Estimates for ideal, clean interfaces

| formula | method | remark | work of separation [J/m²] |
|---|---|---|---|
| TiW(100) [Fd-3m] [bcc (100)]/TiTc(110) [Pm-3m] junction | estimated r²SCAN+rVV10 | - | 4.58 |
| V2AlC(0001) [P63/mmc]/Ca2AsI(10-11) [R-3m] junction | estimated r²SCAN+rVV10 | this method failed a lab check: work of separation | 1.41 |
| Al2O3(01-12) [R-3c]/Ca2V2O7(101) [P-1] junction | estimated r²SCAN+rVV10 | - | 1.26 |
| Im-3m W(110) on I4/mcm Hf2Si(101) | estimated r²SCAN+rVV10 | - | 4.26 |
| LaZn5(0001) [P6/mmm]/GeS(100) [Pnma] junction | estimated r²SCAN+rVV10 | this method failed a lab check: work of separation | 0.9 |
| AlInAs2(100) [P-4m2] [zincblende (110)]/CaZrO3(001) [Pnma] junction | estimated r²SCAN+rVV10 | - | 1.82 |
| BaAg5(11-21) [P6/mmm]/Mo5Si3(101) [I4/mcm] junction | estimated r²SCAN+rVV10 | - | 2.55 |
| P63/mmc Zn(0001) on P-1 Fe3Al2Si3(001) | estimated r²SCAN+rVV10 | this method failed a lab check: work of separation | 2.53 |
| BaNb4O6(001) [P4/mmm]/GaSb(100) [F-43m] junction | estimated r²SCAN+rVV10 | this method failed a lab check: work of separation | 1.18 |
| Fe4N(100) [Pm-3m]/CaO2(001) [I4/mmm] junction | estimated r²SCAN+rVV10 | this method failed a lab check: work of separation | 6.56 |
| I4/mmm MoSi2(110) on I41/amd MoB(001) | estimated r²SCAN+rVV10 | - | 4.21 |
| TiAl(101) on Mo2N(001) (anti-anatase structure) | estimated r²SCAN+rVV10 | this method has passed no lab check, and failed one on pairs that react | 3.63 |
| P63/mmc Ta2AlC(0001) on Pnma TiB(101) | estimated r²SCAN+rVV10 | - | 4.8 |
| PdAs2(100) [Pa-3]/CsPbBr3(100) [Pm-3m] junction | estimated r²SCAN+rVV10 | this method failed a lab check: work of separation | 0.49 |
| LaInO3(001) [Pnma]/Ba2BiSbO6(10-14) [R-3] junction | estimated r²SCAN+rVV10 | - | 1.82 |
| Pm-3m TiIr3(110) on P63/mmc Ti2InN(0001) | estimated r²SCAN+rVV10 | - | 6.18 |